Surrogate-model predictions

Q: What does ML-predicted r2SCAN+rVV10 give for PdGe(111) covered by As(0001)?
A: The work of separation is 1.09 J/m².

Task: estimate the ML-predicted r2SCAN+rVV10 result for Nb(111) covered by Ta4AlC3(0001).
Answer: work of separation 4.12 J/m²

Q: What does ML-predicted r2SCAN+rVV10 give for Pt(001) on VB(101) (CrB structure) (remark: this method has passed no lab check, and failed one on pairs that react)?
A: The work of separation is 4.87 J/m².

Q: What does ML-predicted r2SCAN+rVV10 give for Ca3SnO(100) covered by Pt(111) (remark: this method failed a lab check: work of separation)?
A: The work of separation is 1.81 J/m².